# Approximate values from a learned model for known or invented materials

Compound, Symmetry, Case, Functional, Remark, Result
Zn₂BeO₃, P6₃mc, "N_O, in the growth limit that most favours this defect", ML-r2SCAN with HSE06 band edges, further charges may be stable, midgap formation energy 2.38 eV
Sc₅B₄N₃, P3̄m1, -, ML-r2SCAN, -, formation enthalpy -1.49 eV/atom
Sc₃ZrC₃O, Pm3̄m, -, ML-r2SCAN, -, B0 191 GPa
Zn2AsP, P212121, -, ML-r2SCAN+rVV10, -, predicted band gap 0.84 eV
C₁₉H₁₁Br₂NO, P1̄, Cl_O, "an ML model of the study of a defect (r2SCAN+rVV10, against HSE06's band edges, with one trapped carrier's self-interaction removed)", further charges may be stable, E_f(defect) at EF = (EV + EC)/2 for the most favorable chemical potentials 1.48 eV
In, I4/mmm, dilute Sr solute, ML-r2SCAN, -, solution enthalpy referenced to the pure solute element -1.43 eV
Zr₁₂Rh₃In, P4₂/nnm, -, ML-r2SCAN, -, rigidity modulus 39.5 GPa
Cs₂(H₆MoO₆)(SeO₄), C2/c, -, ML-r2SCAN, without LO-TO splitting, highest optical phonon frequency at Γ 3407 cm^-1